Properties predicted by machine learning for possibly hypothetical materials (not calculations)

Ca6MgZnIn3 (space group Pnma) by ML-r2SCAN → cohesive energy 2.47 eV/atom
Hf3PdS6 (space group R-3, rhombohedral) by ML-r2SCAN → cohesive energy 5.69 eV/atom
TmZr7TiAu7 (space group Amm2) by ML-r2SCAN → cohesive energy 5.13 eV/atom
Ca9Si (space group P-3m1, trigonal) by ML-r2SCAN → cohesive energy 2.42 eV/atom
BiAcO4 (space group P2/c, monoclinic) by ML-r2SCAN+rVV10 → cohesive energy 5.18 eV/atom
In4Ga4Sn (space group I4/mmm) by ML-r2SCAN → cohesive energy 2.56 eV/atom
Th4Nd3N7 (space group R3, rhombohedral) by ML-r2SCAN → cohesive energy 6.69 eV/atom
YAg2Rb3F9 (space group P-3m1, trigonal) by ML-r2SCAN → cohesive energy 4.14 eV/atom
Rh4In3Li2NaF24 (space group R-3, rhombohedral) by ML-r2SCAN → cohesive energy 3.99 eV/atom
CaPbS2 (space group R-3m) by ML-r2SCAN+rVV10 → cohesive energy 4.42 eV/atom
ZnIr5Sc2H2 (space group P4/mbm, tetragonal) by ML-r2SCAN → cohesive energy 5.56 eV/atom
Sb6IrPt5 (space group Immm, orthorhombic) by ML-r2SCAN → cohesive energy 4.65 eV/atom
ScTc5Sb (space group Cmce, orthorhombic) by ML-r2SCAN → cohesive energy 5.56 eV/atom
CdAu2Sc (space group Fm-3m, cubic) by ML-r2SCAN → cohesive energy 3.62 eV/atom
Bi4Cu4W7O32Te (space group P1, triclinic) by ML-r2SCAN → cohesive energy 5.43 eV/atom
TbAg(C2O4)(SO4)·H2O (space group C2/m) by ML-r2SCAN+rVV10 → cohesive energy 5.19 eV/atom
NiOGeSi (space group Pmn21) by ML-r2SCAN → cohesive energy 4.83 eV/atom
SnNaLiF6 (space group P-31c, trigonal) by ML-r2SCAN → cohesive energy 4.18 eV/atom
RhZnHfGe (space group P2/c, monoclinic) by ML-r2SCAN → cohesive energy 4.87 eV/atom
GaMo2Si2 (space group P4/mbm, tetragonal) by ML-r2SCAN → cohesive energy 4.93 eV/atom
Mo3Se4 (space group R-3) by ML-r2SCAN → cohesive energy 4.37 eV/atom
FrCs2Zn2Hg4Br15 (space group I4/mcm) by ML-r2SCAN+rVV10 → cohesive energy 2.32 eV/atom
Al8Cu4Ce (space group I4/mmm, tetragonal) by ML-r2SCAN → cohesive energy 4.04 eV/atom
Ta2InAsSe2 (space group P-6m2, hexagonal) by ML-r2SCAN+rVV10 → cohesive energy 5.30 eV/atom